Machine-learning estimates, not calculations

3C-carborundum, pair made of oxygen replacing carbon and sulfur replacing carbon / ML-predicted hybrid DFT (HSE06) / binding energy (positive if they attract) (O_C(+2) + S_C(+2) → O_C–S_C(+4)): -1.75 eV
wurtzite ZnO (space group P63mc), interstitial C next to interstitial H / ML-predicted hybrid DFT (HSE06) (remark: shallow levels aren't counted) / transition level above valence band (+3/+2): 0.49 eV
α-gallium mononitride, pair made of sulfur replacing nitrogen and beryllium at an interstitial site / ML-estimated hybrid DFT (HSE06) / binding energy (positive if they attract) (Fermi level at the conduction band's bottom): -0.38 eV
β-gallium sesquioxide (space group C2/m), pair made of carbon replacing gallium and a native oxygen interstitial / estimated hybrid DFT (HSE06) / binding energy (positive if they attract) (between neutral defects): 2.48 eV
HfO2 (hafnium(IV) oxide) (space group Pca21), pair made of strontium replacing hafnium and cobalt at an interstitial site / ML-predicted hybrid DFT (HSE06) (remark: shallow levels aren't counted) / transition level above valence band (0/-1): 3.22 eV
zinc-blende indium monophosphide (space group F-43m), pair made of niobium replacing indium and potassium at an interstitial site / ML-estimated hybrid DFT (HSE06) (remark: shallow levels aren't counted) / transition level above valence band (+2/+1): 0.64 eV
θ-aluminum(III) oxide, pair made of iron replacing aluminum and tantalum replacing aluminum / surrogate hybrid DFT (HSE06) / binding energy (positive if they attract) (Fe_Al(-1) + Ta_Al(+2) → Fe_Al–Ta_Al(+1)): 1.53 eV
wurtzite AlN (space group P63mc), Hf on Al's site next to La on Al's site / estimated hybrid DFT (HSE06) (remark: shallow levels aren't counted) / transition level above valence band (+2/+1): 0.14 eV
tetragonal rutile tin(IV) oxide, pair made of chlorine replacing oxygen and molybdenum replacing tin / ML-predicted hybrid DFT (HSE06) / binding energy (positive if they attract) (between neutral defects): 0.27 eV
InGaZnO4 (indium gallium zinc oxide) (space group P2/m), pair made of boron replacing zinc and lithium at an interstitial site, ordered mixed crystal / surrogate hybrid DFT (HSE06) / binding energy (positive if they attract) (B_Zn(+1) + Li_i(+1) → B_Zn–Li_i(+2)): 0.01 eV
SiGe (space group F-43m), Se migration by the interstitial mechanism, ordered zinc-blende, charge +1 / estimated DFT (r2SCAN) / migration barrier: 1.52 eV
monoclinic zirconium(IV) oxide, pair made of niobium replacing zirconium and tungsten replacing zirconium / estimated hybrid DFT (HSE06) / binding energy (positive if they attract) (Nb_Zr(+1) + W_Zr(0) → Nb_Zr–W_Zr(+1)): 0.08 eV
In2O3 (space group Ia-3), Cr migration by the interstitial mechanism, bixbyite, charge +4 / estimated DFT (r2SCAN) / migration barrier: 1.61 eV